At the ML-DD-RSH-CAM level, an O vacancy in RbCu(OH)4 [C2/m, monoclinic] (remark: further charges may be stable) shows a transition level above valence band (0/-1) of 5.09 eV.

According to ML-DFT-r2SCAN, the (001) surface of Ti2MoIn [P4/mmm] has a surface energy of 1.59 J/m².

At the ML-r2SCAN with hybrid band edges level, amorphous Nb0.9Al0.1O0.43N1.01 on GaN (remark: a learned potential made the glass; this method failed a lab check) shows an electron barrier of -0.02 eV.

According to ML-r2SCAN+U, SrBiCr2O8 [P3m1] has a bulk modulus of 61 GPa.